Rough figures, taken from calculations and perturbed at random.

The approximate r²SCAN data give the strongest segregation energy for Pb solute in Mo at 650 K as about -1.85 eV.
Approximate r²SCAN predicts the strongest segregation energy for Li solute in Mo at 600 K to be -1.12 eV.
The approximate r²SCAN data give the strongest segregation energy for Pt solute in Cu at 500 K as -0.5 eV.
The approximate r²SCAN value of the strongest segregation energy for As in W at 550 K is -2.6 eV.
Note on Nb solute in Cu at 500 K: strongest segregation energy with approximate r²SCAN is about -0.7 eV.
Estimated strongest segregation energy for P solute in Rh at 800 K (approximate r²SCAN): about -1.91 eV.
Estimated strongest segregation energy for F solute in Pt at 600 K (approximate r²SCAN): about -0.91 eV.
When Ir solute in Ag at 550 K is treated with approximate r²SCAN, the strongest segregation energy is about -0.3 eV.
Approximate r²SCAN predicts the strongest segregation energy for Pt solute in Co at 900 K to be -1.2 eV.
As for In solute in Mo at 750 K, the strongest segregation energy with approximate r²SCAN comes out at about -1.05 eV.
